Approximate values from a learned model for possibly hypothetical materials

According to ML-r2SCAN+rVV10, cubic KCl (100) with a hexagonal Cr<sub>2</sub>AlC (0001) overlayer (remark: this method failed a lab check) has a work of separation of 0.5 J/m².
According to ML-r2SCAN+rVV10, orthorhombic Bi<sub>2</sub>SiO<sub>5</sub> (100) with a tetragonal MnF<sub>2</sub> (110) overlayer (remark: this method failed a lab check) has a work of separation of 1.2 J/m².
At the ML-r2SCAN+rVV10 level, Fm-3m ZrC(100) on Fm-3m SrCl2(110) (remark: this method failed a lab check) shows a work of separation of 0.5 J/m².
According to ML-r2SCAN+rVV10, orthorhombic Ag<sub>2</sub>BaSnS<sub>4</sub> (010) with a monoclinic Ta<sub>2</sub>Se<sub>3</sub> (10-1) overlayer, coincidence cell 2 (remark: this method failed a lab check) has a work of separation of 0.3 J/m².
At the ML-r2SCAN+rVV10 level, Fm-3m LaSb(100) on Pnnm FeP2(001), fit 2 (remark: this method failed a lab check) shows a work of separation of 1.7 J/m².
According to ML-r2SCAN+rVV10, trigonal Co<sub>2</sub>AlSi<sub>2</sub> (0001) with a β-W (111) overlayer (remark: this method failed a lab check) has a work of separation of 4.8 J/m².
According to ML-r2SCAN+rVV10, D022 NbGa<sub>3</sub> (001) with an orthorhombic CaCl<sub>2</sub> (010) overlayer (remark: this method failed a lab check) has a work of separation of 0.5 J/m².
According to ML-r2SCAN+rVV10, P-3m1 Sb2Te(0001) on P6/mmm BaAg5(0001) (remark: this method failed a lab check) has a work of separation of 1.1 J/m².
At the ML-r2SCAN+rVV10 level, Fd-3m Pd13Te3(100) on Fm-3m Ag(100) (remark: this method failed a lab check) shows a work of separation of 2.5 J/m².
According to ML-r2SCAN+rVV10, cubic Sc<sub>3</sub>InN (100) with an orthorhombic V<sub>2</sub>B<sub>3</sub> (010) overlayer (remark: this method failed a lab check) has a work of separation of 3.7 J/m².
At the ML-r2SCAN+rVV10 level, orthorhombic Na<sub>2</sub>S<sub>5</sub> (011) with a cubic Nb<sub>3</sub>Ge (110) overlayer (remark: this method failed a lab check) shows a work of separation of 4.2 J/m².
According to ML-r2SCAN+rVV10, tetragonal CuAl<sub>2</sub> (110) with a D022 NbGa<sub>3</sub> (001) overlayer (remark: this method failed a lab check) has a work of separation of 2.7 J/m².
According to ML-r2SCAN+rVV10, β-KBiS<sub>2</sub> (11-20) with a tetragonal SnF<sub>4</sub> (001) overlayer (remark: this method failed a lab check) has a work of separation of 0.3 J/m².
At the ML-r2SCAN+rVV10 level, cubic BaTe (100) with a cubic YMg (110) overlayer (remark: this method failed a lab check) shows a work of separation of 0.7 J/m².
At the ML-r2SCAN+rVV10 level, Fm-3m NaH(100) on R-3m YOF(0001) (remark: this method failed a lab check) shows a work of separation of 0.3 J/m².
At the ML-r2SCAN+rVV10 level, tetragonal InGaSb<sub>2</sub> (100) [zincblende (110)] with a fcc Al (100) overlayer (remark: this method failed a lab check) shows a work of separation of 0.9 J/m².